Estimates, from a fitted model

For each compound: ML-estimated heat of formation [eV/atom]; ML-estimated volume per atom [Å³]
Pt5Th | -0.70 17.91
WUO6 | -2.66 16.19
PuSrO3 | -3.45 15.48